Estimates, from a fitted model

ML-estimated static dielectric constant
Nb₀.₉₇O₁₅Sr₅Ta₃.₀₃: 33.6
CaCo₀.₉₂Ga₀.₀₃₂Al₀.₁₂₈Si₁.₉₂O₆: 8.4
Ni₀.₀₇Zn₀.₉₃SO₃ [Pnma]: 7.9
BaMgB2O5: 7.8
Sr₂Ba₂Sb₂O: 22.9
Ca₂Ti(SiO₄)₂ [P4bm]: 19.3
CaZnP₂Cl₄O₂₁: 5.8
Cs₃YbSe₃O₁₂: 7.0
Mn₄GdB₃O₁₀: 11.8
Ni₀.₃₈₂Fe₂.₃₄₇₂Sc₀.₂₆₀₈O₄ [Fd3̄m]: 17.4
Mn₄GdCo₃O₁₀: 15.6
NaTa0.13Nb0.87O3: 50
MnCuO₃: 14.9
Ba3.9Co0.1In6O13: 18.2
Ba₂GeO₄ [R3̄]: 14.3
Zn2SCl2O3: 5.9
Ti₃Cr₂NiS₁₀: 22.4
PbSn₀.₂₈Ti₀.₇₂O₃: 348
Ba₃Ca₂Ta₄O₁₅: 35.3
Sm₆Al₂SnO₁₄: 15.8
K₂ReSi₃O₉: 6.3
KBi₃(ClO₂)₂: 22.1
CaGeZrO₅: 18.5
P₀.₉₉Te₀.₀₁: 11.8